Output of a DFT surrogate for materials that may not exist (not simulated directly):

| Compound | Functional | Interfacial energy σ [J/m2] |
|---|---|---|
| IrSn2/AlP(110) Schottky contact | ML-r2SCAN | 1.1 |
| NiSb on ZnSe(001) | ML-r2SCAN | 1.0 |
| PtGa2 on N-terminated diamond(001) | ML-r2SCAN | 3.5 |
| Hf3Si2 on β-Ga2O3(001) | ML-r2SCAN | -2.1 |
| TaNi2Ga/AlN(000-1) Schottky contact | ML-r2SCAN | 2.2 |
| ZrGa/Ge(110) Schottky contact | ML-r2SCAN | 0.1 |
| Hf5Si3 on Si(111), with segregated Ti | ML-r2SCAN | 0.6 |
| ScRh3/AlN(10-10) Schottky contact | ML-r2SCAN | 1.6 |